Surrogate-model predictions

crystal & space group & system & method & remark & result \\
\hline
θ-Al2O3 & C2/m & complex of interstitial C and one Ag atom in place of a host Al atom at nearest-neighbour separation & ML-estimated HSE06 & shallow levels aren't counted & location of ε(+1/0) above the valence band edge 1.58 eV \\
HfO2 & Pca21 & Li on Hf's site next to interstitial Cu & ML-predicted HSE06 & shallow levels aren't counted & transition level above valence band (+2/+1) 0.86 eV \\
4H-SiC & - & substitutional P on the C sublattice beside Ga substituting for C & estimated HSE06 & shallow levels aren't counted & thermodynamic +1/0 level above the valence band 0.94 eV \\
β-Ga2O3 & - & P on O's site next to S on O's site & ML-estimated HSE06 & shallow levels aren't counted & thermodynamic charge transition level (+1/-1) from the valence band 2.97 eV \\
c-In2O3 & - & interstitial Cu and a single Li atom replacing In on neighbouring sites & estimated HSE06 & shallow levels aren't counted & 0/-1 level, VBM-referenced 2.53 eV \\
silicon & - & Li_i defect directly beside one Ag atom in place of a host Si atom & surrogate HSE06 & shallow levels aren't counted & transition level above valence band (-1/-2) 1.12 eV \\
Hf0.5Zr0.5O2 in hafnia's polar orthorhombic form, with Hf and Zr in alternate (001) planes & - & indium replacing a hafnium atom beside a C_Zr substitution & estimated HSE06 & shallow levels aren't counted & thermodynamic +1/0 level above the valence band 0.97 eV \\